Estimates for ideal, clean interfaces

When Mo3Ga (111)/Mg2Si (111) is calculated with ML-predicted r²SCAN+rVV10 (remark: this method failed a lab check: work of separation), the work of separation per unit area is 2.47 J m⁻². When NiSi (011)/Pd2Ge (10-10) is calculated with ML-predicted r²SCAN+rVV10, the work of separation per unit area is 2.9 J m⁻². When Hf (0001) on top of OsB2 (210) is calculated with ML-predicted r²SCAN+rVV10 (remark: this method has passed no lab check, and failed one on pairs that react), the interface separation energy is 5.01 J m⁻². We ran ML-predicted r²SCAN+rVV10 on K2PtS2 (011)/TlInS2 (0001) and found that its work of separation per unit area is 0.41 J m⁻². We ran ML-predicted r²SCAN+rVV10 on ZrSi (010)/tetragonal ZrO2 (001) (remark: this method failed a lab check: work of separation) and found that its work of separation per unit area is 1.66 J m⁻². When MoP (10-10)/CdZnTe2 (001) [zincblende (100)] is calculated with ML-predicted r²SCAN+rVV10 (remark: this method failed a lab check: work of separation), the work of separation per unit area is 0.73 J m⁻². We ran ML-predicted r²SCAN+rVV10 on Fm-3m NiSi2(111) on R-3m Th3N4(0001) (remark: this method failed a lab check: work of separation) and found that its work of separation per unit area is 2.63 J m⁻². We ran ML-predicted r²SCAN+rVV10 on KF (100)/SrS (100) and found that its work of separation per unit area is 0.37 J m⁻².